Surrogate-model predictions

Crystal & Theory & Remark & Ideal work of separation [J m⁻²] \\
\hline
Fm-3m DyH2(111) on Im-3m Li(111) & ML-estimated r2SCAN+rVV10 & - & 1.02 \\
film of hexagonal Co(0001) on HfW2(111) & ML-estimated r2SCAN+rVV10 & - & 4.93 \\
film of Ta5B6(111) on TbAs(100) & ML-estimated r2SCAN+rVV10 & - & 2.23 \\
film of V3Sb(111) on Ti2GaN(0001) & ML-estimated r2SCAN+rVV10 & - & 4.09 \\
film of Y6WO12(10-11) on tetragonal BaTiO3(100) & ML-estimated r2SCAN+rVV10 & - & 2.08 \\
Pm-3m MgAg(100) on Pbam PbZrO3(001) & ML-estimated r2SCAN+rVV10 & this method failed a lab check: work of separation & 1.13 \\
Ta(110)/CoSi2(110) (fluorite type) interface & ML-estimated r2SCAN+rVV10 & this method has passed no lab check, and failed one on pairs that react & 4.44 \\
film of TiSb2(101) on ScSe(100) & ML-estimated r2SCAN+rVV10 & - & 1.04 \\
film of TiO(20-1) on PbClF(001) & ML-estimated r2SCAN+rVV10 & this method failed a lab check: work of separation & 0.74 \\
Pca21 HfO2(100) on P63/mmc BaAgSb(10-10) & ML-estimated r2SCAN+rVV10 & - & 0.63 \\
Mg(0001)/TiO2(101) (rutile structure) interface & ML-estimated r2SCAN+rVV10 & this method failed a lab check: a work of adhesion's change between two substrates & 1.3 \\
film of TiGa3(112) on LuIr2(110) & ML-estimated r2SCAN+rVV10 & - & 3.88 \\